Surrogate-model predictions

{"formula": "Hf5Te4(100) on Ni3C(10-14)", "xc": "ML-predicted r2SCAN+rVV10", "work of separation W_sep [J/m^2]": 2.69}
{"formula": "Pt2Si(100) on AgCoO2(10-10)", "xc": "ML-predicted r2SCAN+rVV10", "remark": "this method failed a lab check: work of separation", "work of separation W_sep [J/m^2]": 1.96}
{"formula": "hexagonal MoS2(0001) on K3P(0001)", "xc": "ML-predicted r2SCAN+rVV10", "work of separation W_sep [J/m^2]": 0.51}
{"formula": "Ni3Se2(11-20) on Ag2GeO3(001)", "xc": "ML-predicted r2SCAN+rVV10", "remark": "this method failed a lab check: work of separation", "work of separation W_sep [J/m^2]": 2.15}
{"formula": "TiB2(0001) on WB2(0001)", "xc": "ML-predicted r2SCAN+rVV10", "work of separation W_sep [J/m^2]": 8.44}
{"formula": "R-3m TlBiTe2(0001) on R-3m RbDyS2(0001)", "xc": "ML-predicted r2SCAN+rVV10", "work of separation W_sep [J/m^2]": 0.51}
{"formula": "NbTe2(20-1) on ScPt3(111)", "xc": "ML-predicted r2SCAN+rVV10", "work of separation W_sep [J/m^2]": 1.59}
{"formula": "I4/mcm CsN3(112) on Pm-3m RbCaF3(110)", "xc": "ML-predicted r2SCAN+rVV10", "work of separation W_sep [J/m^2]": 0.69}
{"formula": "TmAu(110) on trigonal SiO2(10-11)", "xc": "ML-predicted r2SCAN+rVV10", "remark": "this method failed a lab check: work of separation", "work of separation W_sep [J/m^2]": 3.05}
{"formula": "V5Si3(110) on MnIr(101)", "xc": "ML-predicted r2SCAN+rVV10", "work of separation W_sep [J/m^2]": 4.44}
{"formula": "RuAl(110) on NiSi2(111) (fluorite structure)", "xc": "ML-predicted r2SCAN+rVV10", "remark": "this method has passed no lab check, and failed one on pairs that react", "work of separation W_sep [J/m^2]": 3.55}
{"formula": "FeSn(0001) on ZrTe2(0001)", "xc": "ML-predicted r2SCAN+rVV10", "work of separation W_sep [J/m^2]": 0.75}
{"formula": "Pt3Ge(101) on trigonal SiO2(10-10)", "xc": "ML-predicted r2SCAN+rVV10", "remark": "this method failed a lab check: work of separation", "work of separation W_sep [J/m^2]": 2.11}
{"formula": "Zr5Al3C(10-10) on Pd3Sn(100)", "xc": "ML-predicted r2SCAN+rVV10", "work of separation W_sep [J/m^2]": 4.52}
{"formula": "Ta2N(0001) on YAg(111)", "xc": "ML-predicted r2SCAN+rVV10", "work of separation W_sep [J/m^2]": 3.27}
{"formula": "MoP(10-10) on Ag2SiO3(001)", "xc": "ML-predicted r2SCAN+rVV10", "remark": "this method failed a lab check: work of separation", "work of separation W_sep [J/m^2]": 1.74}